Wherever a method is named below, the value is a machine-learned estimate of what it would give, not a calculation or measurement. Some random noise has been added.

Turning to the Sc_i defect at the buried interface of Mo3Ga-covered Si(110) (remark: an idealized interface), the estimated r2SCAN interfacial segregation energy (energy at the preferred interface site, taking the semiconductor interior as zero) amounts to about -1.59 eV.
Based on estimated HSE06, the defect binding energy (pair and separate parts all uncharged, positive means bound) for a complex of a single Ru interstitial and a single Li atom replacing Si at nearest-neighbour separation in SiGe, ordered as zinc blende (the real alloy is random) is estimated at 2.53 eV.
For an interface between amorphous Y0.8Sr0.2O1.4 and Si(001) containing an extra S atom between lattice sites (remark: an idealized interface; a learned potential made the glass), the estimated r2SCAN dopant segregation energy is -2.1 eV.
Estimated HSE06 total binding energy (fully separated minus clustered, neutral charge states throughout) for a cluster of one Al and one B substituted next to a vacancy in Ge: 0.6 eV.
In the estimated HSE06 description of α-quartz SiO2 containing Sb occupying one Si site and a single F atom replacing O as nearest neighbours, the pair binding energy (energy of the isolated neutral defects minus that of the neutral pair) is 2.93 eV.
Density functional theory with estimated r2SCAN+rVV10 puts the relaxed work of separation for a film of V(110) on rhombohedral oxyfluoride-type YOF(0001) with C at an areal density of 10.1 nm^-2 at the interface (remark: this method failed a lab check: a work of adhesion's change between two substrates) at 0.8 J/m2.
Method: estimated HSE06; property: pair binding energy; structure: the 1NN complex of substitutional Mo on the Ca site with interstitial Pt in CaF2 (Fm-3m) (remark: all defects neutral); value: 1.9 eV.
Using estimated r2SCAN, we find that the best-site segregation energy for the Zn_i defect at the interface of SiGe(001) with an overlayer of YGa2 (remark: an idealized interface) is -0.8 eV.
For interstitial Pd as a nearest neighbour of Si at a site normally held by Ga in GaAs, estimated HSE06 gives the defect-pair binding energy (all species neutral, positive for attraction) as 0.7 eV.
Applied to interstitial O adjacent to O at an interstitial site in SiGe (F-43m), estimated HSE06 gives the binding energy (drop in energy from two distant neutral defects to one neutral pair) as 0.70 eV.
